Neural-network predictions for known or invented materials.

crystal & space group & system & functional & remark & (-1/0) thermodynamic transition level above the valence band edge [eV] \\
\hline
orthorhombic MgZnO2 & Pmc21, orthorhombic & substitutional Ir impurity at the Zn site & ML-HSE06 & further charges may be stable & 3.86 \\
NaGa2AsSe2 & I-4m2 & Na on Ga's site & ML-HSE06 & further charges may be stable & 0.42 \\
orthorhombic SrAl4O7 & Pmn21, orthorhombic & vacancy on the Al sublattice & ML-r2SCAN with HSE06 band edges & further charges may be stable & 2.06 \\
DyBi2O4I & P4/mmm & Co on Bi's site & ML-DD-RSH-CAM & further charges may be stable; 4f levels left out & 0.85 \\
monoclinic Cu2GeS3 & Cc, monoclinic & substitutional C impurity at the S site & ML-HSE06 & further charges may be stable & 0.16 \\
monoclinic Cu2HfO4 & P2/c, monoclinic & antisite Hf on the Cu sublattice & ML-DD-RSH-CAM & further charges may be stable & 3.85 \\
orthorhombic KNaLiP7 & P212121, orthorhombic & antisite P on the K sublattice & ML-HSE06 & further charges may be stable & 1.94 \\
In2SiSe & I-42d & Si vacancy & ML-DD-RSH-CAM & further charges may be stable & 0.85 \\
monoclinic LaSe2 & P21/c, monoclinic & substitutional N impurity at the Se site & ML-DD-RSH-CAM & further charges may be stable & 0.05 \\
trigonal GaPO4 & P3121, trigonal & substitutional Al impurity at the Ga site & ML-HSE06 & further charges may be stable & 6.09 \\
monoclinic Cu2B2SeS3 & C2, monoclinic & antisite Se on the B sublattice & ML-HSE06 & further charges may be stable & 1.17 \\
monoclinic NiP4O11 & P21/c, monoclinic & substitutional C impurity at the P site & ML-r2SCAN with HSE06 band edges & further charges may be stable & 2.18 \\
Cu2WO4 & P-1 & Ta on W's site & ML-DD-RSH-CAM & further charges may be stable & 1.65 \\
Ca6GaAs5 & P-4 & Ir on Ca's site & ML-r2SCAN with HSE06 band edges & further charges may be stable & 0.76 \\
Ba4SeS3 & P-43m & Se on Ba's site & ML-DD-RSH-CAM & further charges may be stable & 2.54 \\
orthorhombic PtP2O6 & Pmna, orthorhombic & substitutional C impurity at the O site & ML-r2SCAN with HSE06 band edges & further charges may be stable & 2.11 \\
trigonal CaMg2As2 & P-3m1, trigonal & antisite Mg on the Ca sublattice & ML-HSE06 & further charges may be stable & 2.13 \\
rhombohedral Cu3Al4PS6 & R3, rhombohedral & vacancy on the Al sublattice & ML-DD-RSH-CAM & further charges may be stable & 1.13 \\
cubic ZnRh2O4 & Fd-3m, cubic & interstitial H & ML-HSE06 & further charges may be stable & 2.46 \\
orthorhombic LiSi2N3 & Cmc21, orthorhombic & substitutional Pd impurity at the Li site & ML-DD-RSH-CAM & further charges may be stable & 5.14 \\
orthorhombic Ra3Na4Ca4CdO10 & Immm, orthorhombic & substitutional K impurity at the Ra site & ML-r2SCAN with HSE06 band edges & further charges may be stable & 0.67 \\
triclinic FrK3Na2BS15 & P-1, triclinic & substitutional Mg impurity at the B site & ML-r2SCAN+rVV10 with HSE06 band edges & further charges may be stable & 1.04 \\
monoclinic BaAsSe3 & P21/c, monoclinic & substitutional I impurity at the Se site & ML-r2SCAN+rVV10 with HSE06 band edges & further charges may be stable & 1.40 \\
tetragonal CaMg3SiN4 & I41/a, tetragonal & substitutional Li impurity at the Ca site & ML-r2SCAN with HSE06 band edges & further charges may be stable & 0.66 \\
rhombohedral ZnAlAsTe & R3m, rhombohedral & substitutional N impurity at the Te site & ML-HSE06 & further charges may be stable & 0.04 \\
orthorhombic Na3TiSi2Ag3S9 & F222, orthorhombic & antisite Si on the S sublattice & ML-HSE06 & further charges may be stable & 1.33 \\
hexagonal Y3CuGeSe7 & P63, hexagonal & substitutional Zn impurity at the Y site & ML-r2SCAN with HSE06 band edges & further charges may be stable & 0.37 \\
Sr2FeO4 & P21/c & Sr vacancy & ML-HSE06 & further charges may be stable & 0.81 \\
trigonal Ra3HfSn2O9 & P-3m1, trigonal & vacancy on the O sublattice & ML-DD-RSH-CAM & further charges may be stable & 4.98 \\
Ga4AsP3 & P-43m & Mg on Ga's site & ML-r2SCAN with HSE06 band edges & further charges may be stable & 0.04 \\
trigonal Mg4Nb2O9 & P-3c1, trigonal & substitutional Cl impurity at the O site & ML-HSE06 & further charges may be stable & 4.56 \\
CuMg2InS4 & I-42m & Al on In's site & ML-HSE06 & further charges may be stable & 2.65 \\